Surrogate-model predictions for real and hypothetical materials.

When YF3 (010) covered by Al (001) is calculated with ML-r2SCAN+rVV10 with HSE06 band edges, the n-type barrier height is 3.25 eV.
We ran ML-r2SCAN+rVV10 on the (101) surface plane of GdCoO3 (gadolinium cobalt oxide) (Pnma) and found that its ionization energy is 4.94 eV.